Formula & Symmetry & Case & Theory & Remark & Result \\
\hline
amorphous Ta-N-C-H (27 at.% N, 17 at.% C and 13 at.% H, balance Ta, mass density 1.997 g cm⁻³) & - & - & ML-r²SCAN+rVV10 & a learned potential made the glass & Young's modulus 176 GPa \\
GeICl & #62 & at 300 K & ML-r²SCAN+rVV10 & - & isotopically pure lattice thermal conductivity 0.95 W/(m K) \\